ML-DFT-r2SCAN predicts that the (10-11) surface plane of RbScO2 [#166] (from the bulk band edges) has an ionization energy of 2.7 eV.
ML-DFT-r2SCAN gives the (11-2) surface plane of V3GaBiAs3O12 [#5] (from the bulk band edges) an ionization energy of 5.1 eV.
ML-DFT-HSE06 predicts that the (40-1) surface plane of Mg5HgO6 [#12] (from the bulk band edges) has an ionization energy of 5.4 eV.
ML-DFT-r2SCAN gives the (001) surface of SO3 [P212121] (from the bulk band edges) an ionization energy of 10.0 eV.
ML-DFT-HSE06 gives the (011) surface plane of Ti3Mn2Ni2SnO12 [#35] (from the bulk band edges) an ionization energy of 6.3 eV.
ML-DFT-r2SCAN predicts that the (110) surface plane of Sr3Sc2O5Cl2 [#139] (from the bulk band edges) has an ionization energy of 5.8 eV.
ML-DFT-HSE06 predicts that the (001) surface of Cs2MnSnS4 [Fddd] (from the bulk band edges) has an ionization energy of 5.1 eV.
ML-DFT-HSE06 predicts that the (001) surface plane of Ca3AlN3 [#14] (from the bulk band edges) has an ionization energy of 3.1 eV.
ML-DFT-r2SCAN gives the (130) surface plane of Ba2In5Cu5Se2S10 [#44] (from the bulk band edges) an ionization energy of 4.7 eV.
ML-DFT-HSE06 gives the (11-22) surface plane of Mg3VS4 [#194] (from the bulk band edges) an ionization energy of 4.9 eV.
ML-DFT-r2SCAN predicts that the (010) surface plane of Zn3(GaO3)(PO4) [#8] (from the bulk band edges) has an ionization energy of 6.9 eV.
ML-DFT-r2SCAN gives the (101) surface of LiInO2 [Imma] (from the bulk band edges) an ionization energy of 5.8 eV.